ML estimates for possibly hypothetical materials:

formula, symmetry, case, functional, remark, result
W2Zn, I4/mcm, (112) surface, ML-r²SCAN+rVV10, -, workfunction 4.42 eV
Al4 N5 V2, R-3m, -, "ML-r²SCAN, quasi-harmonic to first order", -, r2SCAN-calculated average linear thermal expansivity at T = 300 K 5.5 ×10⁻⁶ K⁻¹
ordered ZnTe0.5Se0.5, R3m, "point defect H_i, at the defect's most favorable μ limit", ML-r²SCAN+rVV10 with HSE06 band edges, further charges may be stable, defect formation energy with E_F halfway between the VBM and CBM 2.03 eV
amorphous Y2O3-Ga2O3-Sc2O3 (molar ratio 49:38:13), -, -, ML-r2SCAN, a learned potential made the glass, E_form -3.10 eV atom⁻¹